compound, method, remark, reversible work of separation per unit interface area [J/m2]
double-layer BaAsTe3, ML-r2SCAN+rVV10, this method failed a lab check, 0.33
double-layer GaAsTe, ML-r2SCAN+rVV10, this method failed a lab check, 0.28
bilayer CoNiTe4, ML-r2SCAN+rVV10, this method failed a lab check, 0.71
double-layer CrGeTe3, ML-r2SCAN+rVV10, this method failed a lab check, 0.29
bilayer GeSb2S4, ML-r2SCAN+rVV10, this method failed a lab check, 0.30
double-layer Ta4Co2PdSe12, ML-r2SCAN+rVV10, this method failed a lab check, 0.34
double-layer SnI4O12, ML-r2SCAN+rVV10, this method failed a lab check, 0.73
double-layer CaHI, ML-r2SCAN+rVV10, this method failed a lab check, 0.23